Estimated by a model fitted to DFT

ML-estimated HSE06 gives the V_O-Cu_i complex in alpha-Al2O3 a stabilization energy of the pair in v_O(+2) + Cu_i(+2) → v_O–Cu_i(+4) of -1.04 eV. surrogate HSE06 gives a complex of one C atom in place of a host Ga atom and substitutional Ca on the Ga site at nearest-neighbour separation in wurtzite GaN (P63mc) a complex binding energy, C_Ga(+1) + Ca_Ga(0) → C_Ga–Ca_Ga(+1) of 1.52 eV. ML-estimated r2SCAN predicts that Cr_i(+1) in polar orthorhombic HfO2 has a kinetic barrier to long-range diffusion of 2.58 eV. surrogate HSE06 predicts that the Ge_Si-Cu_i pair in 4H-SiC (P63mc) has a defect-pair binding energy for Ge_Si(0) + Cu_i(+1) → Ge_Si–Cu_i(+1) of 0.09 eV. ML-predicted HSE06 predicts that substitutional In on the Hf sublattice next to Na at a Hf site in HfZrO4 (Pc) (an ordered alloy) (remark: shallow levels aren't counted) has a location of ε(0/-1) above the valence band edge of 0.99 eV.